Estimated by a model fitted to DFT

Q: What does ML-r2SCAN+rVV10 give for CdZnTe2(100) [zincblende (110)] on top of BaBr2(100)?
A: The interface separation energy is 0.32 J m-2.

Task: estimate the ML-r2SCAN+rVV10 result for Zr(0001) on top of Sb2Te(0001).
Answer: interface separation energy 1.95 J m-2

Q: What does ML-r2SCAN+rVV10 give for I41/amd Mo2N(001) on I41/a HfGeO4(001) (remark: this method failed a lab check: work of separation)?
A: The interface separation energy is 1.87 J m-2.

Q: What does ML-r2SCAN+rVV10 give for Pd3Te2(010) on top of LiOH(001) (remark: this method failed a lab check: work of separation)?
A: The interface separation energy is 0.33 J m-2.

Q: What does ML-r2SCAN+rVV10 give for the CuAl2-structured W2B(101)/Pt(111) interface (remark: this method has passed no lab check, and failed one on pairs that react)?
A: The work of interfacial separation per unit area is 5.25 J m-2.

Q: What does ML-r2SCAN+rVV10 give for LiPb(11-20) on top of LiF(100) (remark: this method failed a lab check: work of separation)?
A: The interface separation energy is 0.41 J m-2.

Task: estimate the ML-r2SCAN+rVV10 result for Ag(110) on top of TiCoSb(100) (remark: this method failed a lab check: work of separation).
Answer: interface separation energy 1.94 J m-2

Q: What does ML-r2SCAN+rVV10 give for Pm-3m TiRu(110) on Fd-3m MgCu2(111)?
A: The interface separation energy is 3.7 J m-2.

Q: What does ML-r2SCAN+rVV10 give for R-3m Ba2NF(0001) on I4/mmm Ba2HfS4(110)?
A: The interface separation energy is 1 J m-2.

Q: What does ML-r2SCAN+rVV10 give for hexagonal ZnS(10-10) [4H polytype] on top of BiCuS2(001)?
A: The interface separation energy is 0.6 J m-2.

Task: estimate the ML-r2SCAN+rVV10 result for LaRh(010) on top of ilmenite-type CaSnO3(0001) (remark: this method failed a lab check: work of separation).
Answer: interface separation energy 1.11 J m-2

Q: What does ML-r2SCAN+rVV10 give for Ta2Ni(211) on top of LaScO3(111) (remark: this method failed a lab check: work of separation)?
A: The interface separation energy is 2.38 J m-2.